Surrogate-model predictions

ML-estimated HSE06 run on monoclinic HfO2, complex of a Cd_Hf substitution and an Y atom occupying a Hf site finished: charge-neutral pair binding energy = 0.84 eV